formula	space group	method	ratio of bulk modulus to shear modulus
K3Lu(AsO4)2	P21/m	ML-r²SCAN	1.79
NiW3S6	No. 163	ML-r²SCAN	1.40
GaFeCo2C4O12	No. 155	ML-r2SCAN+U	2.68
SrPd2In3	No. 63	ML-r²SCAN	3.03
ScAsS4	No. 14	ML-r2SCAN+rVV10	1.67
Mg3MnHgTe5	No. 1	ML-r²SCAN	3.14
Ra4B2ON4	No. 2	ML-r²SCAN	2.80
BaAu2ZnGa	No. 119	ML-r²SCAN	4.85